Estimates for ideal, clean interfaces

According to surrogate r2SCAN+rVV10, tetragonal TiAl(110) grown on cubic Co(111) has a W_sep of 4.07 J/m2.

According to surrogate r2SCAN+rVV10, cubic Cu(100) grown on hexagonal Ti₂AlN(0001) has a W_sep of 4.56 J/m2.